These calculated values have been blurred a little, so none is exact

Formula & System & Theory & E$_{bind}$ for (N$_{O}$–Ti$_{Hf}$)$^{1-}$ from N$_{O}^{1-}$ + Ti$_{Hf}^{0}$ (positive if bound) [eV] \\
\hline
monoclinic hafnium(IV) oxide & pair made of substitutional Ti on the Hf site and substitutional N on the O site (Ti$_{Hf}$–N$_{O}$) & approximate HSE06 hybrid DFT & 0.06 \\